Surrogate-model predictions for possibly hypothetical materials (not simulated directly):

Compound & Space group & Method & Electronic part of the relative permittivity (ε$_{el}$) \\
\hline
Ca2SnS4 & I-4 & ML-r²SCAN and r²SCAN+rVV10 & 4.67 \\